Machine-learning estimates for known or invented materials (not calculations):

Calculations on the (101) face of tetragonal Y2Th2NiB14 (No. 128) with ML-r2SCAN meta-GGA yield a surface energy per unit area of 2.03 J/m^2. With ML-r2SCAN meta-GGA, we obtain for the (102) face of rutile copper difluoride (No. 136) a surface energy per unit area of 0.47 J/m^2. With ML-DFT (PBEsol), we obtain for the (150) face of orthorhombic Hf2In3FeF6 (No. 65) a surface energy per unit area of 0.30 J/m^2. With ML-r2SCAN+rVV10, we obtain for the (114) surface of Sc2Ta2W3Re2 (I4mm) a surface energy per unit area of 2.99 J/m^2. With ML-r2SCAN meta-GGA, we obtain for the (151) surface of CaMg4Al2 (Cmmm) a surface energy per unit area of 0.82 J/m^2. Calculations on the (0001) surface of RbNbSi3O9 (P-6c2) with ML-r2SCAN meta-GGA yield a surface energy per unit area of 1.26 J/m^2. With ML-r2SCAN+rVV10, we obtain for the (20-1) face of monoclinic BiHgO2I (No. 11) a surface energy per unit area of 0.37 J/m^2. Calculations on the (20-23) surface of LaRuInH2 (P63/mmc) with ML-r2SCAN meta-GGA yield a surface energy per unit area of 0.99 J/m^2.